Approximate values from a learned model for possibly hypothetical materials (not calculations)

| compound | method | remark | gravimetric density [g/cm3] |
|---|---|---|---|
| amorphous Si0.51Ba0.29Al0.2OxNy (N/(N+O) = 0.3) | ML-r2SCAN+rVV10 | a learned potential made the glass | 3.78 |
| amorphous Sn52Ni36Ga12 oxide | ML-r2SCAN+rVV10 | a learned potential made the glass | 6.27 |
| amorphous Ta2O5-TiO2-Sc2O3 (37.4 mol% TiO2 and 8.1 mol% Sc2O3, balance Ta2O5) | ML-r2SCAN+rVV10 | a learned potential made the glass | 6.68 |
| amorphous Sn49In47Ga4 oxide | ML-r2SCAN+rVV10 | a learned potential made the glass | 6.69 |
| amorphous Nb61Ti21Al12Ni6 oxide | ML-r2SCAN+rVV10 | a learned potential made the glass | 4.23 |
| amorphous NbOxNy (N/(N+O) = 0.2) | ML-r2SCAN+rVV10 | a learned potential made the glass | 4.64 |
| amorphous Si0.84B0.16OxNy (N/(N+O) = 0.24) | ML-r2SCAN+rVV10 | a learned potential made the glass | 2.34 |
| amorphous Ta2O5-TiO2-Nb2O5-ZrO2 (32.1 mol% TiO2, 15.3 mol% ZrO2 and 11.5 mol% Nb2O5, balance Ta2O5) | ML-r2SCAN+rVV10 | a learned potential made the glass | 6.27 |
| amorphous In3Se86Te11 | ML-r2SCAN+rVV10 | a learned potential made the glass | 4.51 |
| amorphous Zn75Sn13Mg9Ga3 oxide | ML-r2SCAN+rVV10 | a learned potential made the glass | 5.58 |
| amorphous Ga69Ge25In6 | ML-r2SCAN+rVV10 | a learned potential made the glass | 5.76 |
| amorphous Se78Zr11Fe11 oxynitride with 16% N | ML-r2SCAN+rVV10 | a learned potential made the glass | 4.35 |
| amorphous Ta0.96P0.04O2.5 | ML-r2SCAN+rVV10 | a learned potential made the glass | 7.21 |
| amorphous Si0.7Ba0.22Zr0.08OxNy (N/(N+O) = 0.5) | ML-r2SCAN+rVV10 | a learned potential made the glass | 3.77 |
| amorphous HfO2-Sc2O3-Ta2O5 (20.6 mol% Sc2O3 and 8.4 mol% Ta2O5, balance HfO2) | ML-r2SCAN+rVV10 | a learned potential made the glass | 7.79 |
| amorphous Ni74Hf26 oxide | ML-r2SCAN+rVV10 | a learned potential made the glass | 7.32 |
| amorphous HfO2-In2O3-GeO2-Ga2O3 (21.7 mol% In2O3, 3.7 mol% GeO2 and 2.5 mol% Ga2O3, balance HfO2) | ML-r2SCAN+rVV10 | a learned potential made the glass | 8.29 |
| amorphous Au86B14 | ML-r2SCAN | a learned potential made the glass | 13.35 |
| amorphous ZrO2-Ta2O5-La2O3-Y2O3 (24.4 mol% Ta2O5, 14.1 mol% La2O3 and 9.6 mol% Y2O3, balance ZrO2) | ML-r2SCAN+rVV10 | a learned potential made the glass | 6.60 |
| amorphous Lu83Ni17 oxide | ML-r2SCAN+rVV10 | a learned potential made the glass | 9.05 |
| amorphous SiO2-Ta2O5-SrO-Y2O3 (18.9 mol% SrO, 14.2 mol% Ta2O5 and 4.1 mol% Y2O3, balance SiO2) | ML-r2SCAN+rVV10 | a learned potential made the glass | 4.33 |
| amorphous Si0.75Al0.25OxNy (N/(N+O) = 0.53) | ML-r2SCAN+rVV10 | a learned potential made the glass | 2.87 |
| amorphous Sb24Se18Si38Te20 | ML-r2SCAN+rVV10 | a learned potential made the glass | 4.42 |
| amorphous Ti14Sb9Ta77 | ML-r2SCAN+rVV10 | a learned potential made the glass | 13.99 |
| amorphous Se79Sn21 | ML-r2SCAN+rVV10 | a learned potential made the glass | 4.66 |
| amorphous P2O5-In2O3-Ga2O3-Al2O3 (30 mol% In2O3, 10 mol% Ga2O3 and 10 mol% Al2O3, balance P2O5) | ML-r2SCAN+rVV10 | a learned potential made the glass | 3.92 |
| amorphous B6Co55Ir32N7 | ML-r2SCAN | a learned potential made the glass | 12.86 |
| amorphous Co63Hf21Cr16 | ML-r2SCAN | a learned potential made the glass | 10.38 |
| amorphous In50Si33Cu17 oxide | ML-r2SCAN+rVV10 | a learned potential made the glass | 5.15 |
| amorphous WO3-ZrO2-BaO-GeO2 (24 mol% ZrO2, 23 mol% BaO and 14 mol% GeO2, balance WO3) | ML-r2SCAN+rVV10 | a learned potential made the glass | 5.53 |
| amorphous La80Li20 oxide | ML-r2SCAN+rVV10 | a learned potential made the glass | 5.88 |
| amorphous ZrO2-HfO2-BaO (32 mol% HfO2 and 19 mol% BaO, balance ZrO2) | ML-r2SCAN+rVV10 | a learned potential made the glass | 6.53 |